Properties predicted by machine learning for possibly hypothetical materials (not calculations)

Task: estimate the ML-r2SCAN with HSE06 band edges result for a Si interstitial (Si(i)) in In2P3Si (Ima2) (in the growth that favours it most) (remark: further charges may be stable).
Answer: charge-state +1 formation energy (E_F at the VB maximum) 2.36 eV

Q: What does ML-r2SCAN with HSE06 band edges give for a Cl dopant on an O site (Cl(O)) in CrLa6O12 (R-3) (in the growth that favours it most) (remark: further charges may be stable)?
A: The charge-state +1 formation energy (E_F at the VB maximum) is -0.37 eV.

Q: What does ML-r2SCAN with HSE06 band edges give for a H interstitial defect (H(i)) in calcium thioaluminate (CaAl2S4) (Fddd) (in the growth that favours it most) (remark: further charges may be stable)?
A: The charge-state +1 formation energy (E_F at the VB maximum) is -0.28 eV.

Q: What does ML-r2SCAN+rVV10 with HSE06 band edges give for antisite Mn on the Te sublattice (Mn(Te)) in MgMn3Te4 (P-43m) (in the growth that favours it most) (remark: further charges may be stable)?
A: The charge-state +1 formation energy (E_F at the VB maximum) is 1.68 eV.

Task: estimate the ML-r2SCAN+rVV10 with HSE06 band edges result for Te on P's site in In2GaP3 (I-4m2) (in the growth that favours it most) (remark: further charges may be stable).
Answer: charge-state +1 formation energy (E_F at the VB maximum) -0.45 eV

Q: What does ML-r2SCAN with HSE06 band edges give for a Gd dopant on a Zn site (Gd(Zn)) in ordered Cd0.5Zn0.5SiP2 (I-4) (in the growth that favours it most) (remark: further charges may be stable)?
A: The charge-state +1 formation energy (E_F at the VB maximum) is 0.71 eV.

Q: What does ML-r2SCAN with HSE06 band edges give for a F-site vacancy (V(F)) in Ba3F10Zr (Cmcm) (in the growth that favours it most) (remark: further charges may be stable)?
A: The charge-state +1 formation energy (E_F at the VB maximum) is -5.65 eV.

Task: estimate the ML-r2SCAN with HSE06 band edges result for a Se-site vacancy (V(Se)) in AgAlNa2Se4 (I-42m) (in the growth that favours it most) (remark: further charges may be stable).
Answer: charge-state +1 formation energy (E_F at the VB maximum) 0.76 eV

Q: What does ML-r2SCAN with HSE06 band edges give for an O-site vacancy (V(O)) in Ba2GaO6Ru (Fm-3m) (in the growth that favours it most) (remark: further charges may be stable)?
A: The charge-state +1 formation energy (E_F at the VB maximum) is -0.26 eV.

Q: What does ML-r2SCAN with HSE06 band edges give for F on O's site in SnGeO4 (I41md) (in the growth that favours it most) (remark: further charges may be stable)?
A: The charge-state +1 formation energy (E_F at the VB maximum) is -2.45 eV.

Q: What does ML-r2SCAN with HSE06 band edges give for a N dopant on a Sn site (N(Sn)) in BeP2Sn (I-42d) (in the growth that favours it most) (remark: further charges may be stable)?
A: The charge-state +1 formation energy (E_F at the VB maximum) is 3.44 eV.

Task: estimate the ML-r2SCAN with HSE06 band edges result for Sn vacancy in Sn2GeO6 (P212121) (in the growth that favours it most) (remark: further charges may be stable).
Answer: charge-state +1 formation energy (E_F at the VB maximum) 6.22 eV

Q: What does ML-r2SCAN with HSE06 band edges give for interstitial H in LaGaO3 (Pnma) (in the growth that favours it most) (remark: further charges may be stable)?
A: The charge-state +1 formation energy (E_F at the VB maximum) is -1.26 eV.

Q: What does ML-r2SCAN with HSE06 band edges give for a Pb dopant on a Bi site (Pb(Bi)) in triclinic bismuth tantalate (in the growth that favours it most) (remark: further charges may be stable)?
A: The charge-state +1 formation energy (E_F at the VB maximum) is 0.19 eV.

Task: estimate the ML-r2SCAN with HSE06 band edges result for Al on Zn's site in MgHgZn2S4 (I-42m) (in the growth that favours it most) (remark: further charges may be stable).
Answer: charge-state +1 formation energy (E_F at the VB maximum) -1.45 eV

Task: estimate the ML-r2SCAN with HSE06 band edges result for a Cr dopant on a Ga site (Cr(Ga)) in Ga2O8Si2Sr feldspar (in the growth that favours it most) (remark: further charges may be stable).
Answer: charge-state +1 formation energy (E_F at the VB maximum) -1.80 eV

Task: estimate the ML-r2SCAN+rVV10 with HSE06 band edges result for a La dopant on an Ag site (La(Ag)) in stannite Ag2CdS4Sn (in the growth that favours it most) (remark: further charges may be stable).
Answer: charge-state +1 formation energy (E_F at the VB maximum) 1.68 eV

Q: What does ML-r2SCAN with HSE06 band edges give for a N dopant on an O site (N(O)) in magnesium metastannate (MgSnO3) (R-3) (in the growth that favours it most) (remark: further charges may be stable)?
A: The charge-state +1 formation energy (E_F at the VB maximum) is 1.87 eV.

Task: estimate the ML-r2SCAN with HSE06 band edges result for a Te dopant on a Se site (Te(Se)) in CoSSe4Zn4 (Imm2) (in the growth that favours it most) (remark: further charges may be stable).
Answer: charge-state +1 formation energy (E_F at the VB maximum) 0.32 eV

Q: What does ML-r2SCAN with HSE06 band edges give for interstitial H in MgPb(BO3)2 (R-3) (in the growth that favours it most) (remark: further charges may be stable)?
A: The charge-state +1 formation energy (E_F at the VB maximum) is -1.46 eV.

Task: estimate the ML-r2SCAN+rVV10 with HSE06 band edges result for O on As's site in MgSnAs2 (I-42d) (in the growth that favours it most) (remark: further charges may be stable).
Answer: charge-state +1 formation energy (E_F at the VB maximum) 2.48 eV

Q: What does ML-r2SCAN with HSE06 band edges give for interstitial H in BaGa4O7 (Pmn21) (in the growth that favours it most) (remark: further charges may be stable)?
A: The charge-state +1 formation energy (E_F at the VB maximum) is -2.34 eV.

Q: What does ML-r2SCAN with HSE06 band edges give for an O dopant on a N site (O(N)) in GaMg2N4P (Pmn21) (in the growth that favours it most) (remark: further charges may be stable)?
A: The charge-state +1 formation energy (E_F at the VB maximum) is -1.04 eV.

Q: What does ML-r2SCAN with HSE06 band edges give for a Si dopant on a P site (Si(P)) in sodium monophosphide (NaP) (P212121) (in the growth that favours it most) (remark: further charges may be stable)?
A: The charge-state +1 formation energy (E_F at the VB maximum) is 1.34 eV.